Machine-learning estimates, not calculations

compound & functional & remark & result \\
\hline
Pm-3m TiRu(100) on R-3m KLaTe2(01-12) & ML-estimated r²SCAN+rVV10 & this method failed a lab check: work of separation & work of separation (WoS) 1.5 J/m² \\
ZrIr3(100) [Pm-3m]/NbN(10-11) [P-6m2] & ML-estimated r²SCAN+rVV10 & - & work of separation (WoS) 4.8 J/m² \\
Cr(100) [Im-3m]/GaSb(110) [F-43m] & ML-estimated r²SCAN+rVV10 & this method failed a lab check: work of separation & work of separation (WoS) 1.9 J/m² \\
Bi2OS2(001) [P4/nmm]/Sb2S3(101) [Pnma] & ML-estimated r²SCAN+rVV10 & - & work of separation (WoS) 0.3 J/m² \\
Hf(0001) [P6_3/mmc]/CsCl(110) [Pm-3m] & ML-estimated r²SCAN+rVV10 & this method failed a lab check: work of separation & work of separation (WoS) 0.7 J/m² \\
P21/c MoO2(10-1) on P63/mmc K3Bi(0001) & ML-estimated r²SCAN+rVV10 & this method failed a lab check: work of separation & work of separation (WoS) 1 J/m² \\
TmIn3(100) [Pm-3m]/PdS(001) [P4_2/m] & ML-estimated r²SCAN+rVV10 & this method failed a lab check: work of separation & work of separation (WoS) 2.6 J/m² \\
TmTl(100) [Pm-3m]/Hf(10-11) [P6_3/mmc] & ML-estimated r²SCAN+rVV10 & - & work of separation (WoS) 2.9 J/m² \\
LaB6(111) [Pm-3m]/Na2Te(110) [Fm-3m] & ML-estimated r²SCAN+rVV10 & this method failed a lab check: work of separation & work of separation (WoS) 0.6 J/m² \\
ZnSiN2(010) [Pna2_1]/InF3(10-14) [R-3c] & ML-estimated r²SCAN+rVV10 & - & work of separation (WoS) 2.5 J/m² \\
Ba(110) on CaSnO3(001) (orthorhombic perovskite structure) & ML-estimated r²SCAN+rVV10 & this method failed a lab check: a work of adhesion's change between two substrates & interfacial cleavage energy 2.5 J/m² \\
R32 Ni3S2(10-11) on P4/nmm PrOCl(001) & ML-estimated r²SCAN+rVV10 & this method failed a lab check: work of separation & work of separation (WoS) 0.7 J/m² \\
Pd(111)/Nb2C(01−12) interface & ML-estimated r²SCAN+rVV10 & this method has passed no lab check, and failed one on pairs that react & interfacial cleavage energy 4.1 J/m² \\
Rh(110) [Fm-3m]/Sr2Ge(001) [Pnma] & ML-estimated r²SCAN+rVV10 & this method failed a lab check: work of separation & work of separation (WoS) 2.6 J/m² \\
W5Si3(100) [I4/mcm]/TiGa3(101) [I4/mmm] & ML-estimated r²SCAN+rVV10 & - & work of separation (WoS) 2.9 J/m² \\
SrRuO3(010) [Pnma]/ZrSe3(101) [P2_1/m] & ML-estimated r²SCAN+rVV10 & this method failed a lab check: work of separation & work of separation (WoS) 1 J/m² \\
CoSi(110) [P2_13]/Ni3Se2(01-12) [R32] & ML-estimated r²SCAN+rVV10 & - & work of separation (WoS) 2.4 J/m² \\
MgB2(10-11) [P6/mmm]/ZrB12(111) [Fm-3m] & ML-estimated r²SCAN+rVV10 & - & work of separation (WoS) 3.5 J/m² \\
I4/mcm Hf2Si(101) on I4/mmm TiAl3(112) & ML-estimated r²SCAN+rVV10 & - & work of separation (WoS) 3.1 J/m² \\
MgB2(10-11) [P6/mmm]/TiH2(101) [I4/mmm] & ML-estimated r²SCAN+rVV10 & - & work of separation (WoS) 2.3 J/m² \\
PdCoO2(0001) [R-3m]/Sr4As2O(101) [I4/mmm] & ML-estimated r²SCAN+rVV10 & this method failed a lab check: work of separation & work of separation (WoS) 2.5 J/m² \\
In(101) [I4/mmm]/GaP(111)A [F-43m] & ML-estimated r²SCAN+rVV10 & this method failed a lab check: work of separation & work of separation (WoS) 1.3 J/m² \\
CoGa(110) [Pm-3m]/CaI2(0001) [P-3m1] & ML-estimated r²SCAN+rVV10 & this method failed a lab check: work of separation & work of separation (WoS) 0.2 J/m² \\
ThIr5(10-10) [P6/mmm]/Nb3Sn(100) [Pm-3n] & ML-estimated r²SCAN+rVV10 & - & work of separation (WoS) 5.4 J/m² \\